Estimates, from a fitted model

# ML-estimated refraction index; ML-estimated formation enthalpy [eV/atom]
Al0.63Sn0.37O2 is 1.87 -2.64
TiRb2F6 (P-3m1) is 1.47 -3.45
K2MnInF7 is 1.42 -2.97
SmRbF4 (Fm-3m) is 1.45 -3.95
Br2H8Cd2Te3O12 is 1.81 -1.10
CuPH3O5 is 1.63 -1.55
IrCuFe2O6 is 2.84 -1.26
Cu2LiH3S2O10 is 1.67 -1.41
Cu1.8Se0.06S0.94 is 3.18 -0.26
KTaAg4O5 is 2.21 -1.33
AlHg2KO3F2 is 1.79 -1.99
AgGaIn4Se8 is 2.71 -0.60
Cd2Cs2S3O12 is 1.60 -1.78
V0.9FeP0.1O4 is 2.28 -2.09
Na3HO2 is 1.53 -1.49
N2H8PbCl4 (P4/mmm) is 1.76 -0.67
Ca0.3Y0.15F2.7 is 1.50 -1.93
COS0.73Se0.27 is 1.65 -0.52
Ca0.81Sr0.19IrGeO5 is 2.00 -1.93
GaRb3O3 is 1.68 -1.83
LaNd2NbPb2O11 is 2.23 -2.69
Rb2Fe2S3O12 is 1.62 -1.81
DySmO3 is 2.05 -3.84
ZnSe0.98Te0.02O4 is 1.77 -1.17
SrBr2H4O2 is 1.71 -1.55
Br2H8PbS4 (P4/mmm) is 2.04 -0.33
PrP5O14 is 1.61 -2.66
Cs4Ru2Br10O is 2.18 -1.27
Bi2Co3Ba6S12 is 2.50 -1.49
SN2O4 is 1.62 -0.55
SnHoPO is 3.36 -1.89
Fe2Zn3Ge3O12 is 2.03 -1.88